Crystal; Space group; Theory; Minimum plasma frequency [eV]
monoclinic Al15Ga5Rh12Au18; C2/c, No. 15; ML-r2SCAN meta-GGA; 3.06
Ta3Ir4Si; Pmmm; ML-r2SCAN meta-GGA; 3.44